formula & symmetry & system & functional & surface energy [J/m²] \\
\hline
Hf4 O1 Sb2(1 0 0) surface & I4/mmm, No. 139 & - & ML-r2SCAN & 1.02 \\
S6 Ti1 Zr2(0001) surface & P-3m1, No. 164 & - & ML-r²SCAN+rVV10 & 0.15 \\
Bi1 Ru3 Si2 Zr3(21-30) surface & P-62m, No. 189 & - & ML-r2SCAN & 1.86 \\
Na10SnW3S16 & I-4 & (001) surface & ML-r2SCAN & 0.25 \\
ZrPdSn2 & P4/mmm & (111) surface & ML-r2SCAN & 0.80 \\
Ru4AlSi3 & R3 & (12-32) surface & ML-r2SCAN & 2.44 \\
Al12 As3 Au10 O39 V3(1 1 2) surface & Pnma, No. 62 & - & ML-r2SCAN & 1.15 \\
Co1 Pd6 Pt4 W1(0001) surface & P6_3/mmc, No. 194 & - & ML-LDA & 1.82 \\
Cu6 Fe7(01-15) surface & R-3m, No. 166 & - & ML-r2SCAN & 1.98 \\
Cd3 S1 Si1(01-12) surface & R-3m, No. 166 & - & ML-r2SCAN & 0.45 \\
Cl10 Cs2 Ge1 Pb1 Pd2(0 1 -1) surface & P-1, No. 2 & - & ML-r²SCAN+rVV10 & 0.20 \\
Ag1 Co1 Pt1 Se5 Sn1(01-15) surface & R3m, No. 160 & - & ML-r²SCAN+rVV10 & 0.65 \\